A fitted model's guesses for possibly hypothetical materials (not calculations):

At the ML-RPBE level, a (10-14) slab of MoScC2 (R-3m) shows an adsorption energy of H by RPBE of -0.46 eV.